Estimated by a model fitted to DFT

zinc-blende ZnSe (F$\bar{4}$3m), zirconium interstitial migration, +2 charge state; ML-r²SCAN; migration barrier 1.32 eV
rutile GeO$_2$ (P4$_2$/mnm), boron interstitial migration, +1 charge state; ML-HSE; migration barrier 1.4 eV
wurtzite GaN (P6$_3$mc), phosphorus interstitial migration, +5 charge state; ML-predicted r²SCAN; migration barrier 2.43 eV
3C-SiC (F$\bar{4}$3m), vacancy-mediated sulfur diffusion on the carbon sublattice, +2 charge state; surrogate r²SCAN; migration barrier 4.6 eV